1. SrScMg6 (P4/mmm): ML-DFT (r2SCAN) ω_p,max 4.40 eV
2. Zr2AlPd (R-3m): ML-DFT (r2SCAN) ω_p,max 4.10 eV
3. Yb4Co6O19 (R3): ML-r2SCAN+U ω_p,max 0.37 eV
4. Rh8Zn2Zr (C2/m): ML-DFT (r2SCAN) ω_p,max 3.27 eV
5. U4YS4 (I4/m): ML-r2SCAN+rVV10 ω_p,max 2.46 eV
6. UCrB4 (Cmmm): ML-DFT (r2SCAN) ω_p,max 1.97 eV
7. Pd3Au3In2 (Pmmm): ML-DFT (r2SCAN) ω_p,max 5.79 eV
8. SrCa3In14AgPdRh3 (R-3m): ML-DFT (r2SCAN) ω_p,max 3.93 eV
9. Cd6P3Au (Cmc21): ML-r2SCAN+rVV10 ω_p,max 2.65 eV
10. Th7V3 (P63mc): ML-DFT (r2SCAN) ω_p,max 2.19 eV
11. Sr3MgGa10IrPt2 (R-3m): ML-DFT (r2SCAN) ω_p,max 3.49 eV
12. ZrAl2FeSn18Au6 (R3m): ML-DFT (r2SCAN) ω_p,max 3.14 eV
13. NiRh2Te6 (C2/m): ML-DFT (r2SCAN) ω_p,max 3.38 eV
14. Sc4SbN3 (P63/mmc): ML-DFT (r2SCAN) ω_p,max 4.98 eV
15. Ti2Cu3Te (Pm): ML-DFT (r2SCAN) ω_p,max 2.96 eV
16. SrMgAg (Fmm2): ML-DFT (r2SCAN) ω_p,max 4.54 eV